- La$_{6}$MoO$_{12}$ (R$\bar{3}$, rhombohedral): ML-r²SCAN Young's modulus (Y) 140 GPa